Surrogate-model predictions

Crystal  Space group  System  Functional  Remark  Result
ordered Hf0.5Zr0.5O2  Pc, No. 7  Ge_Zr-Zn_Zr, ordered alloy phase  estimated HSE06 hybrid DFT  shallow levels aren't counted  double acceptor level (-/2-) above Ev 1.32 eV
4H-carborundum  P6_3mc, No. 186  S_C-S_C  surrogate HSE06 hybrid DFT  shallow levels aren't counted  donor level (+/0) above Ev 2.82 eV